Values estimated by a neural network for materials that may not exist (not calculations).

RhSr on amorphous ZrO2 / ML-DFT-r2SCAN (remark: a learned potential made the glass; this method failed a lab check) / eWF: 3.57 eV
crystalline PtC–amorphous HfO2 interface, interfacial oxygen 2 nm⁻² / ML-DFT-r2SCAN (remark: a learned potential made the glass; this method failed a lab check) / eWF: 4.93 eV
largely disordered CaTi on amorphous Al2O3 / ML-DFT-r2SCAN (remark: a learned potential made the glass; this method failed a lab check) / eWF: 3.20 eV
Ti3La on amorphous ZrO2 / ML-DFT-r2SCAN (remark: a learned potential made the glass; this method failed a lab check) / eWF: 3.59 eV